Calculated results with some random noise added

Q: What does approximate HSE06 give for one Al atom in place of a host Hf atom next to one F atom in place of a host O atom in HfO2 (Pca21)?
A: The ε(+1/0) − E_V is 0.4 eV.

Task: estimate the approximate HSE06 result for the 1NN complex of substitutional Zn on the Si site with one H atom in an interstitial position in silicon (remark: at or just beyond a band edge in HSE06).
Answer: transition level for +1/0 relative to the VBM 0.38 eV

Q: What does approximate HSE06 give for the first-neighbour pair formed by substitutional Ca on the Al site and the V_O defect in α-Al2O3 (R-3c)?
A: The depth of the 0/-1 level below the CBM is 2.96 eV.

Q: What does approximate HSE06 give for a complex of the Zr_Ga substitutional defect and the Sn-on-Ga substitution at nearest-neighbour separation in β-Ga2O3 (remark: at or just beyond a band edge in HSE06)?
A: The location of ε(+2/0) above the valence band edge is 4.29 eV.

Task: estimate the approximate HSE06 result for N on O's site next to Ti on In's site in bixbyite In2O3.
Answer: location of ε(+3/+2) above the valence band edge 0.73 eV

Task: estimate the approximate HSE06 result for Al on Si's site next to N on C's site in 3C-SiC.
Answer: binding energy of the 0 complex 1.31 eV